Estimates, from a fitted model

# ML-estimated transverse sound velocity [m/s]; ML-estimated volume per atom [Å³]; ML-estimated Debye temperature [K]; ML-estimated bulk modulus [GPa]; ML-estimated linear thermal expansion coefficient [10⁻⁶/K]
ZrVIr: 2700, 16.47, 333, 198, 7.4
Fm-3m MnAsRh2: 2500, 13.88, 304, 181, 11.5
Li3Si: 4000, 15.86, 521, 30.9, 26.1
Cr2ZnSi: 3700, 12.91, 500, 134, 11.9
I4/mmm Er4Ba8H2S: 1400, 41.2, 124, 17.2, 21.2
Ti3S4: 3900, 17.41, 469, 90, 13.1
Ga3PrO6: 3200, 12.21, 468, 144, 7.8
F2: 1400, 15.15, 157, 4.01, 44.1
Cmmm B6Nb5: 5291, 10.79, 776, 272, 6.2
Si0.06Ge0.94: 3100, 22.4, 371, 76, 6.5
Y2Hf3S9: 2500, 22.4, 266, 58, 9.6
Nb2Sn1.3Ge0.7O7: 3000, 13.30, 392, 96, 7.0